* Tl3Al2H9 [P6_3/mmc]: ML-r²SCAN with spin–orbit coupling r2SCAN+SOC band gap 2.53 eV
* InIr2SnSi [P4/nmm]: ML-r²SCAN (remark: probably metallic, and in good metals electrons carry most of the heat) glass limit of κ_lat 0.688 W/m-K
* Fe6SF11 [Amm2]: ML-r²SCAN+U Debye temperature TD 361 K
* RhPtCuGa [F-43m]: ML-r²SCAN interband contribution to ε2 at 0.5 eV 14.3
* Ba3Hg2Cu [P4/mmm]: ML-r²SCAN stiffness matrix element C44 13.5 GPa
* Ti5TaSb2 [P2/m]: ML-r²SCAN total solar absorptance of an opaque surface 43.5 %
* Hf6Ta15V10W9 [P4/mmm]: ML-r²SCAN transverse wave speed cT 2.15 km/s
* SnTi2O6 [R3m]: ML-r²SCAN stiffness matrix element C12 158 GPa